Formula  Symmetry  Functional  Average volume per atom [Å³/atom]
Rb₂Y₂HfSe₆  C2/m, No. 12  ML-r2SCAN+rVV10  31.0